Machine-learning estimates for real and hypothetical materials

formula & theory & remark & static dielectric constant \\
\hline
N-Si glass (40 at.% Si, balance N, mass density 3.029 g cm⁻³) & ML-DFT-r2SCAN & a learned potential made the glass & 8 \\